Neural-network predictions (not calculations):

With ML-r²SCAN, we obtain for a neutral O vacancy in Sc3AsO6 [R3] (O-rich) a defect formation enthalpy ΔH$_{f}$ of 4.70 eV. Calculations on NaPd$_{5}$In [I4/mmm, No. 139] with ML-r²SCAN yield an enthalpy of formation of -0.27 eV atom⁻¹. Calculations on amorphous Ta68Ba20B12 oxide with ML-r2SCAN+rVV10 (remark: a learned potential made the glass) yield a density ρ of 6.79 g/cc. With ML-r2SCAN+rVV10, we obtain for P-3m1 Sb2Te(0001) on P63mc AlN(11-20) (remark: this method failed a lab check) a work per unit area to separate the interface into two free surfaces of 0.50 J/m^2. With ML-r²SCAN, we obtain for Pt$_{2}$PS$_{10}$ [P2$_{1}$2$_{1}$2, No. 18] a r2SCAN-calculated ε$_{inf}$ of 5.79. With ML-r2SCAN with HSE06 band edges, we obtain for nickel germanide in contact with aluminum nitride (10$\bar{1}$0) (remark: this method failed a lab check) a φ$_{Bn}$ of 2.77 eV. With ML-r2SCAN+U, we obtain for the Aurivillius-phase PbBi$_{2}$Nb$_{2}$O$_{9}$ (110) surface [Cmc2$_{1}$, No. 36] (from the bulk band edges) a VBM depth below vacuum of 6.38 eV. With ML-r2SCAN with HSE06 band edges, we obtain for substitutional titanium on the aluminum site in AlF$_{3}$ [Pm$\bar{3}$m, No. 221] (remark: further charges may be stable) an acceptor ionization energy (0/-) of 8.43 eV. Calculations on tetragonal niobium arsenide (001) deposited on tetragonal zinc germanium arsenide (100) with ML-r2SCAN+rVV10 with HSE06 band edges (remark: this method failed a lab check) yield a φ$_{Bn}$ of 0.81 eV. Calculations on Sr3ZnO4 [P1] with ML-HSE yield an electronic contribution to the dielectric constant of 3.45. Calculations on amorphous TeNbGeAlO$_{x}$ (Te:Nb:Ge:Al = 52:36:8:4) with ML-r²SCAN (remark: a learned potential made the glass) yield a static relative permittivity of 21.8. With ML-r2SCAN+rVV10 with HSE06 band edges, we obtain for the rhombohedral magnesium cyanamide (11$\bar{2}$0)/hexagonal zinc sulfide (10$\bar{1}$0) [4H polytype] interface a valence band offset E$_{v}$(MgCN$_{2}$) − E$_{v}$(ZnS) of -0.46 eV. Calculations on ordered ScTi$_{2}$Al$_{1.8}$Ga$_{1.2}$ [P$\bar{4}$m2, No. 115] with ML-r²SCAN yield an estimated band-gap energy of 0.00 eV. Calculations on amorphous Si-Sr-O-N (cation ratio Si:Sr = 77:23, N/(N+O) = 0.6) with ML-r²SCAN (remark: a learned potential made the glass) yield a static relative permittivity of 9.2. Calculations on ScInSe$_{2}$ClO$_{8}$F [I$\bar{4}$2m, No. 121] with ML-HSE yield an estimated band-gap energy of 4.90 eV. With ML-r2SCAN+rVV10, we obtain for C$_{13}$H$_{14}$N$_{3}$O$_{4}$Ge [R3, No. 146] an enthalpy of formation of -0.26 eV atom⁻¹. With ML-r2SCAN+rVV10 with HSE06 band edges, we obtain for the tetragonal barium peroxide (001)/cubic indium oxide (100) interface a valence band offset E$_{v}$(BaO$_{2}$) − E$_{v}$(In$_{2}$O$_{3}$) of 1.06 eV. With ML-HSE, we obtain for Zn$_{12}$SiCF$_{32}$ [P2$_{1}$, No. 4] an estimated band-gap energy of 6.05 eV. Calculations on Nd on Cd's site in Cd2Ge2As3P [C2] with ML-HSE (remark: further charges may be stable; 4f levels left out) yield an ε(+/0) − E$_{v}$ of 0.80 eV. Calculations on a film of tetragonal titanium diantimonide (110) on trigonal germanium dioxide (10$\bar{1}$0) with ML-r2SCAN+rVV10 (remark: this method failed a lab check) yield a work per unit area to separate the interface into two free surfaces of 2.25 J/m^2. Calculations on NdBAsHO$_{6}$ [Pnma, No. 62] with ML-r²SCAN yield a static relative permittivity of 9.4. With ML-r2SCAN+rVV10, we obtain for amorphous Sn75Ga20In5 oxide (remark: a learned potential made the glass) a formation energy relative to the pure elements of -1.78 eV atom⁻¹. With ML-r2SCAN+rVV10 with HSE06 band edges, we obtain for Im-3m Nb(100) on Pbam PbZrO3(100) (remark: this method failed a lab check) a φ$_{Bn}$ of 1.38 eV. Calculations on PdGe on SiGe(110) with ML-r²SCAN yield an interfacial energy of 0.86 J/m^2. Calculations on ScErAg$_{2}$Se$_{4}$ [P4/mcc, No. 124] with ML-r²SCAN yield an enthalpy of formation of -1.27 eV atom⁻¹. Calculations on amorphous SiO2/HfO2 with an oxide layer of Mo, at 10.9×10¹⁴ cations/cm² with ML-r²SCAN (remark: a learned potential made the glass; this method failed a lab check; the HfO2 is largely crystalline) yield a shift in threshold voltage of -0.245 V. Calculations on PbGeSe$_{2}$ [R$\bar{3}$m, No. 166] with ML-r²SCAN yield a shear modulus of 33.0 GPa. Calculations on the junction between Si$_{0.9375}$Ge$_{0.0625}$ and Si$_{0.9375}$Sn$_{0.0625}$ (substrate: Ge(001)) with ML-HSE06+SOC (remark: this method failed a lab check) yield a conduction band offset E$_{c}$(Si$_{0.9375}$Sn$_{0.0625}$) − E$_{c}$(Si$_{0.9375}$Ge$_{0.0625}$) of 0.09 eV. Calculations on AgScSeS [Cm, No. 8] with ML-r²SCAN (remark: without LO-TO splitting) yield a highest phonon wavenumber at q = 0 (without LO–TO splitting) of 309 cm-1. Calculations on the GdIrO$_{3}$ (130) surface [Imm2, No. 44] (from the bulk band edges) with ML-HSE yield a VBM depth below vacuum of 5.04 eV. With ML-HSE, we obtain for Bi$_{2}$Ga$_{2}$Cr$_{2}$O$_{9}$ [Pbam, No. 55] an electronic contribution to the dielectric constant of 4.49. Calculations on In0.9375Ga0.0625Sb/In0.8125Al0.1875Sb on Zn0.625Cd0.375Te(001) with ML-HSE06+SOC (remark: this method failed a lab check) yield a valence band offset E$_{v}$(In$_{0.9375}$Ga$_{0.0625}$Sb) − E$_{v}$(In$_{0.8125}$Al$_{0.1875}$Sb) of 0.11 eV.